Machine-learning estimates for materials that may not exist (not simulated directly):

orthorhombic VGaO₄ (C222₁) by ML-DFT (r2SCAN) → electronic permittivity by r2SCAN 2.86
Y2PtP2 (I4/mmm) by ML-DFT (r2SCAN) → predicted band gap 0.00 eV